Estimated by a model fitted to DFT

* monoclinic HfO2 (P21/c), Ca on Hf's site next to Ca on Hf's site: ML-HSE06 pair binding energy (EF = Ev + Eg/2, isolated defects minus complex) -0.78 eV
* beta-gallium sesquioxide (C2/m, monoclinic), pair made of Zr replacing Ga and Co at an interstitial site (Zr_Ga–Co_i): ML-estimated HSE06 pair binding energy (n-type limit, EF = Ec, isolated defects minus complex) -0.42 eV
* zincblende carborundum, pair made of Au replacing C and Mg replacing Si (Au_C–Mg_Si): ML-predicted HSE06 pair binding energy (Au_C (q = +1) + Mg_Si (q = +1) → (Au_C-Mg_Si) (q = +2), isolated defects minus complex) 2.57 eV
* wurtzite gallium mononitride, pair made of a N-on-Ga antisite and Ta replacing Ga (N_Ga–Ta_Ga): ML-HSE06 pair binding energy (n-type limit, EF = Ec, isolated defects minus complex) 1.86 eV